monoclinic Ba2Mn(OH)6 [No. 14] / ML-r²SCAN+U / effective mass of a hole (m*h): 21.2 m₀
rhombohedral ordered CsIn0.5Ga0.5F3 [No. 166] / ML-r²SCAN+rVV10 / effective mass of a hole (m*h): 2.92 m₀
Cu2V2O7 [P-1] / ML-DFT-r2SCAN / effective mass of a hole (m*h): 8.6 m₀
orthorhombic ordered Ca7Cd0.5Zn0.5O8 [No. 47] / ML-DFT-r2SCAN / effective mass of a hole (m*h): 1.44 m₀